Surrogate-model predictions

cuprite (Cu₂O), pair made of tin incorporated on the copper sublattice and tellurium incorporated on the oxygen sublattice; ML-predicted HSE06; binding energy for (Sn(Cu)-Te(O))⁰ from Sn(Cu)⁰ + Te(O)⁰ (energy released on pairing) 0.02 eV
diamond cubic Si [Fd3̄m], pair made of interstitial hydrogen and interstitial sodium; ML-HSE06 (remark: shallow levels aren't counted); (+2/0) defect level above the top of the valence band 0.14 eV
2H-AlN, pair made of gallium incorporated on the aluminum sublattice and manganese incorporated on the aluminum sublattice; ML-estimated HSE06; binding energy for neutral defects (energy released on pairing) 0.01 eV
baddeleyite-type HfO₂, pair made of arsenic incorporated on the hafnium sublattice and niobium incorporated on the hafnium sublattice; estimated HSE06; binding energy for (As(Hf)-Nb(Hf))⁻³ from As(Hf)⁻² + Nb(Hf)⁻¹ (energy released on pairing) 0.1 eV
zircon-type HfSiO₄ [I4₁/amd], Cᵢ diffusion, charge state 0; ML-predicted HSE06; migration barrier 1.74 eV
4H-SiC [P6₃mc], pair made of interstitial copper and a silicon interstitial; ML-estimated HSE06 (remark: shallow levels aren't counted); (+1/0) defect level above the top of the valence band 2.42 eV
BN [F-43m], F on N's site next to interstitial H; ML-HSE06; binding energy for (F(N)-Hᵢ)⁺³ from F(N)⁺² + Hᵢ⁺¹ (energy released on pairing) -1.23 eV
ordered Hf₀.₅Zr₀.₅O₂ [Pc], pair made of cadmium incorporated on the hafnium sublattice and lanthanum incorporated on the hafnium sublattice, ordered alloy; ML-predicted HSE06; binding energy for neutral defects (energy released on pairing) 0.82 eV
α-Al₂O₃ [R3̄c], pair made of carbon incorporated on the aluminum sublattice and tellurium incorporated on the oxygen sublattice; ML-predicted HSE06; binding energy for E_F = E_v + E_g/2 (energy released on pairing) 2.43 eV
zinc-blende InP [F-43m], Ni on In's site next to Zn on In's site; estimated HSE06 (remark: shallow levels aren't counted); (−1/−2) defect level above the top of the valence band 0.64 eV
bixbyite In2O3 [Ia-3], Cu on In's site next to Ga on In's site; surrogate HSE06; binding energy for (Cu(In)-Ga(In))⁻² from Cu(In)⁻² + Ga(In)⁰ (energy released on pairing) -0.02 eV
hexagonal La2O3 [P-3m1], Mg on La's site next to Sr on La's site; surrogate HSE06; binding energy for E_F = E_v + E_g/2 (energy released on pairing) 0.03 eV
ZnS [F-43m], W migration by the interstitial mechanism, zinc-blende, charge +1; ML-estimated r2SCAN; migration barrier 1.02 eV
quartz (SiO₂) [P3₂21], pair made of magnesium incorporated on the silicon sublattice and interstitial vanadium; surrogate HSE06; binding energy for (Mg(Si)-vanadiumᵢ)⁰ from Mg(Si)⁻² + vanadiumᵢ⁺² (energy released on pairing) 3.85 eV
SnO [P4/nmm], S migration by the interstitial mechanism, tetragonal, charge 0; estimated HSE06; migration barrier 0.9 eV
tetragonal ZrO₂ [P4₂/nmc], Nᵢ diffusion, charge state +1; surrogate HSE06; migration barrier 1.5 eV
cubic Y₂O₃ [Ia3̄], pair made of titanium incorporated on the yttrium sublattice and interstitial cobalt; ML-predicted HSE06; binding energy for E_F = E_v + E_g/2 (energy released on pairing) 0.24 eV
2H-WSe₂, pair made of gallium incorporated on the tungsten sublattice and interstitial hydrogen; ML-estimated HSE06 (remark: shallow levels aren't counted); (0/−1) defect level below the bottom of the conduction band 1.24 eV
monoclinic Ga₂O₃, pair made of copper incorporated on the gallium sublattice and a gallium vacancy; ML-HSE06; binding energy for neutral defects (energy released on pairing) 1.02 eV
zircon-type ZrSiO₄, pair made of germanium incorporated on the zirconium sublattice and sodium incorporated on the silicon sublattice; ML-predicted HSE06; binding energy for (Ge(Zr)-Na(Si))⁺¹ from Ge(Zr)⁰ + Na(Si)⁺¹ (energy released on pairing) 1.26 eV
α-quartz GeO₂, pair made of sulfur incorporated on the oxygen sublattice and silicon incorporated on the germanium sublattice; ML-HSE06; binding energy for (S(O)-Si(Ge))⁺¹ from S(O)⁺¹ + Si(Ge)⁰ (energy released on pairing) -0.21 eV
orthorhombic Si₂N₂O [Cmc2₁], Cdᵢ diffusion, charge state +1; estimated r2SCAN; migration barrier 0.55 eV
zinc-blende CdTe [F4̄3m], diffusion of tellurium-site carbon via tellurium vacancies, charge state 0; ML-r2SCAN; migration barrier 1.61 eV
rhombohedral TaLiO₃ [R3c], Auᵢ diffusion, charge state -1; estimated r2SCAN; migration barrier 1.09 eV